However they are worded, all statements below give machine-learned estimates of the named method's results, not calculations or measurements. Some random noise has been added.

Entry for a film of TiN (001) on Nb₂O₅ (111) (B-type pentoxide structure) with fluorine at a coverage of 1/3 ML at the interface (remark: this method failed a lab check: a work of adhesion's change between two substrates): estimated r2SCAN+rVV10 work of separation = 0.76 J/m².
If estimated r²SCAN is used for Sn (100)/HfO₂ (001) (baddeleyite structure) with an amount of sulfur equivalent to 1/3 ML between film and substrate (remark: not checked against measurements), the resulting relaxed adhesion energy (work per area to split the interface, minimized over which surface keeps the impurity) is 0.3 J/m².
At the estimated r2SCAN+rVV10 level, the work of separation for Al₃Sc (111) on Zr-ended ZrB₂ (0001) (aluminium diboride structure) with carbon at an areal density of 2.7 nm^-2 where the two meet (remark: this method has passed no lab check, and failed one on pairs that react) is 3.8 J/m².
With the estimated r²SCAN functional, the work of separation (relaxed, with the impurity staying on whichever surface gives the lower energy) for OsB₂ (110) (ruthenium diboride structure) coated with Ir (111), with chromium impurities at 1.0e15 cm⁻² at the boundary (remark: not checked against measurements) works out to about 4.1 J/m².
According to estimated r²SCAN, the interfacial work of separation (both surfaces relaxed, impurity retained by the one that binds it more strongly) for the interface between Au (111) and B-ended NbB₂ (0001) (aluminium diboride structure) containing 12.0 atoms of titanium per square nanometre (remark: not checked against measurements) equals 3.8 J/m².
Within estimated r²SCAN, the interfacial work of separation (both surfaces relaxed, impurity retained by the one that binds it more strongly) for an overlayer of Bi (0001) on ZrO₂ (001) (baddeleyite structure) with an amount of chlorine equivalent to 2.17 ML at the buried interface (remark: not checked against measurements) comes to 0.1 J/m².
In estimated r²SCAN, the work of separation (relaxed, with the impurity staying on whichever surface gives the lower energy) associated with the interface between W (110) and Nb₂C (0001) (anti-CdI2 structure) containing 10.6 oxygen atoms per square nanometre (remark: not checked against measurements) is 1.7 J/m².
What does estimated r2SCAN+rVV10 give for the relaxed film-substrate work of separation of the interface between Os (0001) and NiGe (111) (MnP structure) containing 2.5 atoms of oxygen per square nanometre (remark: this method has passed no lab check, and failed one on pairs that react)? 3.0 J/m².
For Pt (001) on ZrO₂ (001) (tetragonal zirconia structure) with a sheet density of 1.5e14 oxygen atoms per cm² between them (remark: not checked against measurements), the relaxed work of separation at the estimated r²SCAN level of theory is 1.0 J/m².
Going by estimated r2SCAN+rVV10, the interfacial work of separation for Pt (111) deposited over 9.8 hydrogen atoms per square nanometre on LiNbO₃ (11-20) (lithium niobate structure) (remark: this method failed a lab check: a work of adhesion's change between two substrates) should be 0.52 J/m².
The impurity-modified work of separation for Sn (100) deposited over oxygen at an areal density of 2.2 nm^-2 on TiN (001) (rock salt structure) (remark: this method has passed no lab check, and failed one on pairs that react), according to estimated r2SCAN+rVV10, is about 1.0 J/m².
